OsBrCl6 (C2/c) was studied in ML-HSE, where its predicted energy gap equals 1.82 eV.
the InSb/In0.5Al0.5As0.4375Sb0.5625 heterojunction, pseudomorphic on InSb(110) was studied in ML-HSE06 + spin-orbit coupling (remark: this method failed a lab check), where its Ev(first layer) - Ev(second layer) equals 0.18 eV.
Sr3(BO3)2 (Pnnm) was studied in ML-r²SCAN, where its hole mass equals 2.61 mₑ.
Within ML-r2SCAN+U, Fe/Mg site exchange in MgFeSn2O6 (P1) (charge: 0) is found to have an antisite pair formation energy (nearby sites) of -0.06 eV.
Within ML-HSE, the La3BiO6 (110) surface (P2/m) (from the bulk band edges) is found to have an ionization potential (IP) of 4.79 eV.
Within an ML model of a dielectric-dependent hybrid + spin-orbit coupling, PbSnO3/KNb0.5Sb0.5O3 on SrSnO3(001) (remark: this method failed a lab check) is found to have an Ec(second layer) - Ec(first layer) of 0.38 eV.
Y4SrAs5 (I4/m) was studied in ML-r²SCAN, where its bulk modulus B0 equals 70 GPa.
SrCaHfTiO6 (P312) was studied in ML-HSE, where its predicted energy gap equals 4.97 eV.
The (110) surface of BiO2 (Fm-3m) was studied in ML-r²SCAN, where its γ_surf equals 0.41 J/m².
EuNb3V3Zn (I4_1md) was studied in ML-r²SCAN, where its formation enthalpy equals 0.05 eV atom⁻¹.
Fe65Ni22C13 glass was studied in ML-r²SCAN (remark: a learned potential made the glass), where its density equals 7.73 g/cm3.
Within ML-r2SCAN with HSE06 band edges, the point defect N_i in Ga3AlN4 (Pm) (in the growth that favours it most) (remark: further charges may be stable) is found to have a defect formation energy at mid-gap of 5.49 eV.
Within ML-r²SCAN, ScAgO2 (R-3m) is found to have a predicted energy gap of 2.58 eV.
Ag3Ca in contact with a-SiO2 was studied in ML-r²SCAN (remark: a learned potential made the glass), where its W_sep (unrelaxed) equals 1.56 J/m².
the Ga0.625Al0.375As/Ga0.3125In0.6875P heterojunction, pseudomorphic on GaAs(110) was studied in ML-HSE06 + spin-orbit coupling (remark: this method failed a lab check), where its Ev(first layer) - Ev(second layer) equals 0.16 eV.
Within ML-HSE06 + spin-orbit coupling, the Ge/AlSb0.75As0.25 heterojunction, pseudomorphic on GaAs(110) (remark: this method failed a lab check) is found to have an Ec(second layer) - Ec(first layer) of -0.28 eV.